Surrogate-model predictions

formula & symmetry & system & method & remark & result \\
\hline
Y3Al5O12 & Ia-3d & Cl hopping via vacancies, garnet, on O's site, paired with a vacancy of O, charge +1 & estimated r2SCAN & - & kinetic barrier to long-range diffusion 3.8 eV \\
wurtzite GaN & P63mc & complex of the Mg-on-Ga substitution and Ag on the Ga sublattice at nearest-neighbour separation & ML-predicted HSE06 & - & neutral complex dissociation energy 0.62 eV \\
zinc-blende GaAs & F-43m & Cl on As's site next to In on Ga's site & ML-predicted HSE06 & - & neutral-state association energy 0.42 eV \\
corundum (Al2O3) & - & N on O's site next to Si on O's site & ML-estimated HSE06 & - & equilibrium binding energy at mid-gap 1.1 eV \\
α-quartz SiO2 & - & Hf substituting for Si immediately neighbouring Li substituting for Si & surrogate HSE06 & shallow levels aren't counted & transition level above valence band (-1/-2) 4.46 eV \\
wurtzite ZnO & - & Br_O-Cl_O pair & ML-predicted HSE06 & - & binding energy (Fermi level at the valence band's top) -0.46 eV \\
monoclinic HfO2 & - & O atom at an interstitial site beside La at a Hf site & surrogate HSE06 & - & charge-neutral pair binding energy 1.09 eV \\
HfZrO4 & Pc & Mg_Zr-Li_i complex, an ordered alloy & ML-HSE06 & shallow levels aren't counted & (+1/-1) level measured from the valence band maximum 0.95 eV \\
C & Fd-3m & Ti_int [+2], diamond-cubic & ML-r2SCAN & - & migration energy 2.22 eV \\
InGaZnO4 & P2/m & substitutional Cd on the In site immediately neighbouring substitutional Lu on the Zn site, an ordered alloy & surrogate HSE06 & shallow levels aren't counted & +1/0 level, VBM-referenced 0.29 eV \\
SiGe, ordered as zinc blende (the real alloy is random) & - & Be_i defect paired with Sb at a site normally held by Ge at nearest-neighbour distance & estimated HSE06 & - & binding energy (positive if they attract) (Sb_Ge(+1) + Be_i(0) → Sb_Ge–Be_i(+1)) 0.25 eV \\
monoclinic ZrO2 & - & N on O's site next to Sn on Zr's site & surrogate HSE06 & shallow levels aren't counted & transition level above valence band (+4/+3) 1.24 eV \\
bixbyite Y2O3 & - & Li on the Y site paired with an O_i interstitial & estimated HSE06 & - & binding energy for Li_Y(0) + O_i(+1) → Li_Y–O_i(+1) 1.69 eV \\
LaAlO3 & - & interstitial Ge atom in charge state 0, rhombohedral & estimated HSE06 & - & diffusion barrier 1.05 eV \\
diamond-cubic Ge & Fd-3m & first-neighbour pair formed by the O interstitial and F at a site normally held by Ge & ML-HSE06 & - & binding energy with pair and constituents neutral 1.14 eV \\
β-Ga2O3 & C2/m & extra, interstitial Co atom beside substitutional Nb on the Ga sublattice & ML-HSE06 & shallow levels aren't counted & transition level above valence band (+4/+3) 1.85 eV \\
4H-SiC & P63mc & S_C-Li_i complex & ML-estimated HSE06 & - & binding energy (positive if they attract) (S_C(+2) + Li_i(+1) → S_C–Li_i(+3)) -0.82 eV \\
zircon (ZrSiO4) & - & single Sr atom replacing Si immediately neighbouring the C-on-Zr substitution & estimated HSE06 & - & binding energy (positive if they attract) (between neutral defects) 2.52 eV \\
diamond cubic Si & Fd-3m & Ag on Si's site next to interstitial vanadium (V, which isn't a vacancy) & ML-estimated HSE06 & - & binding energy (isolated defects minus complex) for E$_F$ = E$_v$ + E$_g$/2 1.63 eV \\
Au & - & Co_Au–V_Au complex, fcc & surrogate r2SCAN & - & migration barrier 0.56 eV \\
hexagonal La2O3 & - & complex of a C atom occupying a La site and a Cd atom occupying a La site & ML-predicted HSE06 & shallow levels aren't counted & energy of the -4/-5 transition below the conduction band bottom 0.81 eV \\
zinc-blende GaP & F-43m & Cl_i defect as a nearest neighbour of a single Be atom replacing Ga & ML-HSE06 & shallow levels aren't counted & transition level for -1/-2 relative to the VBM 1.76 eV \\
ZnSe & - & +1 state of Sc on interstitial sites, zinc-blende & ML-predicted r2SCAN & - & diffusion barrier 1.14 eV \\
zinc-blende InP & - & complex of Li replacing an In atom and Nb at an In site & estimated HSE06 & - & charge-neutral pair binding energy 2.51 eV \\